Estimated by a model fitted to DFT

RuSi (100) [P2₁3] with a SiO₂ (011̄1) [P3₂21] overlayer was studied in ML-predicted r²SCAN+rVV10, where its ideal work of separation (W_sep) equals 1.71 J m-2.
Within ML-predicted r²SCAN+rVV10, LiBr (100) [Fm3̄m] with a LaCd (110) [Pm3̄m] overlayer (remark: this method failed a lab check: work of separation) is found to have an ideal work of separation (W_sep) of 0.53 J m-2.
C2/m NbAs2(001) on Pm-3m AuZn(100) was studied in ML-predicted r²SCAN+rVV10, where its ideal work of separation (W_sep) equals 2.5 J m-2.
Within ML-predicted r²SCAN+rVV10, LaPt₂ (111) [Fd3̄m] with a VN (100) [Fm3̄m] overlayer is found to have an ideal work of separation (W_sep) of 2.09 J m-2.
HfMo₂ (111) [Fd3̄m] with a Hf₂Ge (112) [I4/mcm] overlayer was studied in ML-predicted r²SCAN+rVV10, where its ideal work of separation (W_sep) equals 5.43 J m-2.
Within ML-predicted r²SCAN+rVV10, Nb₅Te₄ (110) [I4/m] with a Zr₃Al₃C₅ (0001) [P6₃/mmc] overlayer is found to have an ideal work of separation (W_sep) of 1.3 J m-2.
Within ML-predicted r²SCAN+rVV10, a Li (110)/polar orthorhombic hafnia-type ZrO₂ (110) stack (remark: this method failed a lab check: a work of adhesion's change between two substrates) is found to have a separation work of 1.53 J m-2.
SnS (100) [Pnma] with a CaMg₂As₂ (101̄1) [P3̄m1] overlayer was studied in ML-predicted r²SCAN+rVV10, where its ideal work of separation (W_sep) equals 0.5 J m-2.